Estimated by a model fitted to DFT

| Formula | Symmetry | System | Method | E<sub>b</sub> (positive if bound) for Lu<sub>Hf</sub><sup>×</sup> + Sc<sub>Hf</sub><sup>•</sup> ⇌ (Lu<sub>Hf</sub>–Sc<sub>Hf</sub>)<sup>•</sup> [eV] |
|---|---|---|---|---|
| hafnium oxide | No. 29 | Lu<sub>Hf</sub>–Sc<sub>Hf</sub> | ML-predicted DFT-HSE06 | 0.85 |